Estimates for ideal, clean interfaces

At the estimated r2SCAN+rVV10 level, the monoclinic Ga2O3(100)/SrMg2As2(10-11) interface shows a W_sep of 0.6 J/m².

According to estimated r2SCAN+rVV10, Pm-3n Nb3Pt(111) on P-31m InSiTe3(0001) (remark: this method failed a lab check: work of separation) has a W_sep of 2.7 J/m².

According to estimated r2SCAN+rVV10, the YSb(100)/AgScO2(01-12) interface (remark: this method failed a lab check: work of separation) has a W_sep of 1.1 J/m².

According to estimated r2SCAN+rVV10, the NdGa2(0001)/SrIn2P2(0001) interface (remark: this method failed a lab check: work of separation) has a W_sep of 2.7 J/m².

According to estimated r2SCAN+rVV10, the CuInTe2(110)/Mg2Si(110) interface has a W_sep of 1.4 J/m².

At the estimated r2SCAN+rVV10 level, the Pt2Ge3(100)/YPt3(100) interface shows a W_sep of 4 J/m².

According to estimated r2SCAN+rVV10, the Mg(0001)/LiI(111) interface (remark: this method failed a lab check: work of separation) has a W_sep of 0.2 J/m².

According to estimated r2SCAN+rVV10, the LaZn(110)/CaPtO3(110) interface (remark: this method failed a lab check: work of separation) has a W_sep of 4.9 J/m².

According to estimated r2SCAN+rVV10, the ThN(100)/hexagonal NbN(10-10) interface has a W_sep of 2.7 J/m².

At the estimated r2SCAN+rVV10 level, the InBi(001)/ZrB2(11-20) interface shows a W_sep of 1.5 J/m².

According to estimated r2SCAN+rVV10, the VTc(111)/Ru(0001) interface has a W_sep of 5.2 J/m².

According to estimated r2SCAN+rVV10, the CoSn2(110)/PrMg(100) interface has a W_sep of 2.8 J/m².

According to estimated r2SCAN+rVV10, the Pd3Sn(110)/CrB4(101) interface has a W_sep of 3.2 J/m².

According to estimated r2SCAN+rVV10, the BaMg2Sb2(0001)/RbLaS2(10-11) interface has a W_sep of 0.6 J/m².

At the estimated r2SCAN+rVV10 level, the ScRh3(111)/InSb(111)A interface (remark: this method failed a lab check: work of separation) shows a W_sep of 2.4 J/m².

At the estimated r2SCAN+rVV10 level, the SrSn(010)/Mo3B2(100) interface shows a W_sep of 1.9 J/m².

At the estimated r2SCAN+rVV10 level, P63/mmc MnTe(0001) on I222 Ag2BaSnS4(010) shows a W_sep of 1 J/m².

According to estimated r2SCAN+rVV10, 4H-type SiC(10−10) with a Hf(0001) overlayer (remark: this method failed its lab check) has a W_sep of 4.2 J/m².

At the estimated r2SCAN+rVV10 level, Ti-terminated Ti2SC(0001) with a Mo(110) overlayer (remark: this method has passed no lab check, and failed one on pairs that react) shows a W_sep of 4.6 J/m².

At the estimated r2SCAN+rVV10 level, the LiPb(11-20)/TaB2(10-11) interface shows a W_sep of 1.5 J/m².

At the estimated r2SCAN+rVV10 level, rock salt-type TaN(001) with a Zr(0001) overlayer (remark: this method has passed no lab check, and failed one on pairs that react) shows a W_sep of 3.3 J/m².

At the estimated r2SCAN+rVV10 level, the Sn(100)/BaO2(001) interface (remark: this method failed a lab check: work of separation) shows a W_sep of 0.5 J/m².

At the estimated r2SCAN+rVV10 level, the Ni3Se2(01-12)/Tc(0001) interface shows a W_sep of 2.9 J/m².

According to estimated r2SCAN+rVV10, the Ti9Se2(010)/V3Ge(100) interface has a W_sep of 3 J/m².